Properties predicted by machine learning (not first-principles results):

Formula & Space group & System & Functional & Remark & Result \\
\hline
LaGaSn$_2$ & P4/mmm, tetragonal & - & ML-r²SCAN & - & bulk modulus B 59 GPa \\
K$_8$Ba$_7$Cu$_8$O$_{15}$(001) & Pm, monoclinic & from the bulk band edges & ML-HSE06 & - & ionization potential (IP) 3.02 eV \\
Ca$_2$TiO$_4$ & Pnma, orthorhombic & I-for-O substitution (IO) & ML-HSE06 & further charges may be stable & (0/-) CTL above the VBM 5.37 eV \\
YMoN$_3$(110) & C2/c, monoclinic & from the bulk band edges & ML-HSE06 & - & ionization potential (IP) 6.33 eV \\
VCrCdPdF$_{14}$ & R3m, rhombohedral & - & ML-r²SCAN+U and HSE06 & - & ion-clamped dielectric constant 2.77 \\
junction between In$_{0.1875}$Al$_{0.6875}$Ga$_{0.125}$As and In$_{0.375}$Ga$_{0.625}$P (substrate: Ge(110)) & - & - & ML-HSE06 with spin–orbit coupling & this method failed a lab check & VBO (In$_{0.1875}$Al$_{0.6875}$Ga$_{0.125}$As − In$_{0.375}$Ga$_{0.625}$P) 0.19 eV \\
Na$_2$UO$_4$(120) & Cmmm, orthorhombic & - & ML-r²SCAN+U & - & γ$_{surf}$ 0.47 J/m^2 \\
VRh$_4$Zn$_3$(01-12) & R-3m, rhombohedral & - & ML-r²SCAN & - & E$_{ads}$ of OOH (r2SCAN) 2.63 eV \\
Zn4TeSe3 & P-43m & Tb on Zn's site, in the growth that favours it most & ML-r²SCAN+rVV10 with HSE06 band edges & further charges may be stable & formation energy for E$_F$ in the middle of the band gap 1.28 eV \\
CuMg$_2$InSe$_4$ & Pmn2$_1$, orthorhombic & temperature: 300 & ML-r²SCAN & - & isotropic average of the lattice thermal conductivity tensor at 300 K without isotopic disorder (phonon Boltzmann equation, r2SCAN meta-GGA) 5.5 W/(m K) \\
La8Sn6SbAs & P6/mmm & - & ML-r²SCAN & - & α$_V$/3 at 300 K 11.5 10⁻⁶/K \\
AgCdF9LiZn2 & P3m1 & - & ML-HSE06 & - & predicted energy band gap 2.09 eV \\